Neural-network predictions for real and hypothetical materials.

Calculations on a-(Al2O3)0.299(MgO)0.507(B2O3)0.194 with ML-r2SCAN+rVV10 (remark: a learned potential made the glass) yield a mass density (ρ) of 2.79 g/cm³. With ML-r2SCAN+rVV10, we obtain for a-Al0.77Si0.23O0.693N0.615 (remark: a learned potential made the glass) a mass density (ρ) of 3.06 g/cm³.